Estimates for ideal, clean interfaces

With ML-r2SCAN+rVV10, we obtain for Pmmn Cu3Sn(001) on I4/mcm KInTe2(110) (remark: this method failed a lab check: work of separation) an ideal work of separation of 0.85 J/m2.

With ML-r2SCAN+rVV10, we obtain for Fm-3m YN(100) on R-3m NaErS2(10-14) an ideal work of separation of 0.73 J/m2.

With ML-r2SCAN+rVV10, we obtain for rhombohedral Ni3Se2(10-11) on a tetragonal TaTe4(100) substrate an ideal work of separation of 0.51 J/m2.

Calculations on P63/mmc Ti3Al(10-10) on Ibam SiSe2(110) with ML-r2SCAN+rVV10 (remark: this method failed a lab check: work of separation) yield an ideal work of separation of 1.91 J/m2.

Calculations on cubic BaSe(100) on a tetragonal CdAs2(110) substrate with ML-r2SCAN+rVV10 yield an ideal work of separation of 0.77 J/m2.

Calculations on Fm-3m VN(100) on P21/c Co2Al9(001) with ML-r2SCAN+rVV10 yield an ideal work of separation of 2.14 J/m2.

With ML-r2SCAN+rVV10, we obtain for cubic FeCo(110) on a cubic ZrRh3(100) substrate an ideal work of separation of 4.24 J/m2.

Calculations on the Nb(110)/PdSi(011) (MnP structure) interface with ML-r2SCAN+rVV10 (remark: this method has passed no lab check, and failed one on pairs that react) yield an ideal work of separation of 3.57 J/m2.

Calculations on cubic Rb2TeCl6(110) on a zinc-blende BN(110) substrate with ML-r2SCAN+rVV10 yield an ideal work of separation of 0.29 J/m2.

Calculations on Fd-3m ScNi2(100) on Fm-3m LaH2(111) with ML-r2SCAN+rVV10 yield an ideal work of separation of 2.13 J/m2.

With ML-r2SCAN+rVV10, we obtain for hexagonal Zr5Ge3(10-10) on a tetragonal MoSi2(001) substrate an ideal work of separation of 3.91 J/m2.

Calculations on P4/nmm LaOBr(001) on Pn-3m Ag2O(100) with ML-r2SCAN+rVV10 yield an ideal work of separation of 0.66 J/m2.